Machine-learning estimates, not calculations

ML-estimated r2SCAN+rVV10 gives Cmcm CrB(010) on P6/mmm YCu5(10-10) a work of separation W_sep of 3.39 J/m^2. ML-estimated r2SCAN+rVV10 predicts that MgAu (100) grown on praseodymium (0001) has a work of separation W_sep of 2.53 J/m^2. ML-estimated r2SCAN+rVV10 gives Ta2Ni (110) grown on t-ZrO2 (100) (remark: this method failed a lab check: work of separation) a work of separation W_sep of 2.6 J/m^2. ML-estimated r2SCAN+rVV10 predicts that dinickel silicide (100) grown on tantalum diantimonide (001) has a work of separation W_sep of 3.59 J/m^2. ML-estimated r2SCAN+rVV10 predicts that Pm-3m ErMg(111) on R3m MoS2(0001) (remark: this method failed a lab check: work of separation) has a work of separation W_sep of 1.83 J/m^2. ML-estimated r2SCAN+rVV10 predicts that Bi4Se3 (0001) grown on NbPd3 (112) has a work of separation W_sep of 1.43 J/m^2. ML-estimated r2SCAN+rVV10 predicts that scandium monosilicide (111) grown on Ti5Al2C3 (0001) has a work of separation W_sep of 3.38 J/m^2. ML-estimated r2SCAN+rVV10 gives Im-3m W(100) on Cmcm SnSe(010) (remark: this method failed a lab check: work of separation) a work of separation W_sep of 2.84 J/m^2.